monolayer PtSe2 on PtTe by ML-r²SCAN+rVV10 => work of adhesion W_adh for rigid separation 0.35 J/m2
BiOBr monolayer contacted by Au (111) by ML-r²SCAN+rVV10 => work of adhesion W_adh for rigid separation 0.39 J/m2
monolayer MoSSe (Se side down) on PtTe by ML-r²SCAN+rVV10 => work of adhesion W_adh for rigid separation 0.34 J/m2
ZrNCl monolayer contacted by HfSiS by ML-r²SCAN+rVV10 => work of adhesion W_adh for rigid separation 0.24 J/m2
SnO monolayer contacted by NiSi₂ (111) by ML-r²SCAN+rVV10 => work of adhesion W_adh for rigid separation 0.86 J/m2
BiOI monolayer contacted by 1T-TaSe₂ by ML-r²SCAN+rVV10 => work of adhesion W_adh for rigid separation 0.24 J/m2
monolayer GeSe on Sn(101) by ML-r²SCAN+rVV10 => work of adhesion W_adh for rigid separation 0.51 J/m2
SnS monolayer contacted by Fe (110) by ML-r²SCAN+rVV10 => work of adhesion W_adh for rigid separation 3.09 J/m2
InSe monolayer contacted by Ru (112̄0) by ML-r²SCAN+rVV10 => work of adhesion W_adh for rigid separation 4.27 J/m2
BiOCl monolayer contacted by Cu (111) by ML-r²SCAN+rVV10 => work of adhesion W_adh for rigid separation 0.41 J/m2
monolayer GaSe on Ta2Se by ML-r²SCAN+rVV10 => work of adhesion W_adh for rigid separation 0.28 J/m2
monolayer SnS2 on V(110) by ML-r²SCAN+rVV10 => work of adhesion W_adh for rigid separation 8.31 J/m2